Q: What does ML-r²SCAN give for KGeH3 (germylpotassium) in Pnma, orthorhombic?
A: The electronic part of the polarisability (αel) is 9.3 Å³ per formula unit.

Task: estimate the ML-r²SCAN result for Fe2MgPt3Ru4 in P-4m2, tetragonal.
Answer: interband part of Im ε(ω) at a photon energy of 0.75 eV 82